{"compound": "MgSc2Si6O16", "space_group": "P1", "method": "ML-r²SCAN shifted to the HSE06 gap", "estimated blueshift of the absorption onset from the bandgap [eV]": 0.097}
{"compound": "Zr12Bi5Mo8Au5", "space_group": "F-43m", "method": "ML-DFT-r2SCAN", "reflectance at 450 nm [%]": 53.8}